Estimates, from a fitted model

# ML-estimated band gap [electron-volts]; ML-estimated relative permittivity
AgAlGeS4 3.08 8.2
Bi0.1Sb0.9RhS4 [C2/m] 1.12 29.0
In0.8Ga0.05As0.95P0.2 0.75 17.4
Rb2Fe0.05Ni0.95O2 2.43 7.2
Y1.78In0.22O3 5.29 12.7
Ca5Sn2As6 0.71 18.0
CaCrO2 2.06 12.1
CsPrF4 9.29 8.5
Ag2ZrF2(SO3)2 3.53 12.6
Ce0.34Sm0.66O1.9 3.03 20.7
Ba2GeTe2S2 1.71 12.3
Mg1.8Ni0.2SiO4 5.82 6.8
BaMn2As0.04Sb1.96 [I4/mmm] 0.42 24.1
Al0.97In0.03As 2.23 10.3
Mg0.75Zn0.25S [F-43m] 4.51 6.9
LiZn1.8Co0.2GaO4 3.39 8.2
FCl [Cmcm] 3.67 3.70
In0.77Ga0.2As0.23P0.8 1.43 12.7
Ba2YPO6 5.83 18.2
MgInGaTe4 1.70 10.8
CdCu2GeSe2.56S1.44 1.56 11.5
CsPrBaTe3 2.23 11.3
Ba5Mg3Cu2Se3F15 2.57 8.9
GeS0.7Se0.3 1.45 20.7
PbSe0.25O0.75 1.24 35.6
Ca2MgGe2O7 5.49 12.8
AgInSO 1.80 21.0
MnPbO4 [Cmmm] 1.36 20.3
SrTbAgS3 2.58 13.9
Ce5As2S9I3 2.01 13.6
La3ZrO8 4.53 21.3
TiPdPt2S6 0.80 16.9